Estimated by a model fitted to DFT

Pnma MoGe2(001) on Cmc21 WP2(010) / ML-predicted r2SCAN+rVV10 / work of separation 2.25 J/m²
P6/mmm YB2(10-11) on C2/c BiVO4(11-1) / ML-predicted r2SCAN+rVV10 (remark: this method failed a lab check: work of separation) / work of separation 2.51 J/m²
P3121 BaZnO2(0001) on F-43m CdS(110) / ML-predicted r2SCAN+rVV10 / work of separation 0.85 J/m²
Cmcm VB(111) on Cmcm ScGe(010) / ML-predicted r2SCAN+rVV10 / work of separation 2.85 J/m²
P6/mmm NbB₂(112̄0) on P6/mmm ZrB₂(0001) / ML-predicted r2SCAN+rVV10 / work of separation 5.83 J/m²
Ni(001) on an AlF₃(101̄0) (rhombohedral trifluoride structure) substrate / ML-predicted r2SCAN+rVV10 (remark: this method failed a lab check: a work of adhesion's change between two substrates) / work of separation 0.31 J/m²
P63/mmc NiSb(0001) on P-1 Bi4O7(100) / ML-predicted r2SCAN+rVV10 (remark: this method failed a lab check: work of separation) / work of separation 1.93 J/m²
Fm3̄m Na₂O(110) on P2₁/c Sr₂B₂O₅(001) / ML-predicted r2SCAN+rVV10 / work of separation 1.53 J/m²